All results below come from a machine-learned surrogate that estimates what the named method would give; none is a calculation or measurement. Some random noise has been added.

Surrogate HSE06 | the nearest-neighbour configuration of a vacant Si site and Ti occupying one Si site in Si3N4 | association energy (energy released on pairing, with all species neutral) | 0.9 eV
Surrogate r2SCAN puts the bulk-to-interface segregation energy for an interface between Pb and Ge(001) containing the Nb interstitial (remark: an idealized interface) at -1.67 eV.
The predicted incremental binding energy (separate cluster and interstitial minus the combined complex, all neutral) for a cluster of four Ga substituted next to a vacancy in germanium after capturing an extra S atom between lattice sites, using surrogate HSE06, is about 5.9 eV.
For an interface between Pt2Si (ThH2 type) and Si(110) containing a substitutional P atom (remark: an idealized interface), the surrogate r2SCAN segregation energy (minimum dopant energy over interface sites minus its energy within the semiconductor) is -1.18 eV.
Turning to the B_i defect sitting between the amorphous TiZrO4 film and the Ge(001) surface (remark: an idealized interface; a learned potential made the glass), the surrogate r2SCAN segregation energy (best interface site versus semiconductor bulk, negative values favour pile-up) amounts to -2.7 eV.
Density functional theory with surrogate HSE06 puts the interstitial detachment energy (cost of moving the added interstitial far from the cluster, all species neutral) for Li at an interstitial site held at a single C3V defect in germanium at 2.7 eV.
The surrogate HSE06 number for the pair binding energy (neutral charge states, negative if unbound) of the nearest-neighbour pair of Ni occupying one La site and a single La vacancy in hexagonal La2O3 is -0.34 eV.
[surrogate HSE06] The defect binding energy (pair and separate parts all uncharged, positive means bound) for a complex of Bi occupying one Hf site and a single Bi atom replacing O at nearest-neighbour separation in HfSiO4 (I41/amd) is 5.6 eV.
For reference, the surrogate HSE06 interstitial detachment energy (cost of moving the added interstitial far from the cluster, all species neutral) for a vacancy whose nearest neighbours include one Te in Si after capturing the O_i defect is 2.57 eV.
The table lists the surrogate HSE06 defect-pair binding energy for a single Li interstitial directly beside a substitutional Bi atom in germanium (remark: all defects neutral) as about 0.1 eV.
Within the surrogate HSE06 approximation, the trap binding energy (last interstitial only, all species neutral, positive if trapped) for a vacancy whose nearest neighbours include one Sn in germanium after capturing an interstitial O atom takes the value 1.83 eV.
For C on the O sublattice adjacent to the F-on-O substitution in rutile TiO2, the surrogate HSE06 complex binding energy (sum of the two neutral formation energies minus that of the neutral pair) is 1.31 eV.
In surrogate HSE06, the pair dissociation energy (energy needed to split the neutral pair into isolated neutral defects) associated with the first-neighbour pair formed by Mn occupying one Ge site and Mg on the Si sublattice in SiGe (F-43m) is 0.6 eV.
For a system consisting of the C_Ge substitutional defect in the interfacial region of PdH/Ge(110) (remark: an idealized interface), the surrogate r2SCAN bulk-to-interface transfer energy (dopant energy at the best interface site minus that in the semiconductor) is about -0.6 eV.
What does surrogate HSE06 give for the defect-defect binding energy of MoS2 (P63/mmc) containing Pt at a site normally held by Mo and one Sb atom in place of a host S atom as nearest neighbours (remark: all defects neutral)? 1.0 eV.
When Sn(100)/baddeleyite-type HfO2(001) with 3.8 atoms/nm² of S between film and substrate (remark: this method failed a lab check: a work of adhesion's change between two substrates) is treated with surrogate r2SCAN+rVV10, the relaxed film-substrate work of separation is 0.6 J/m².
